Predictions of a model fitted to DFT (not calculations)

With ML-r2SCAN, we obtain for Na$_{2}$ZrSi$_{2}$O$_{7}$ (space group P$\bar{1}$) (T = 300 K) a lattice heat diffusivity of 0.86 mm²/s.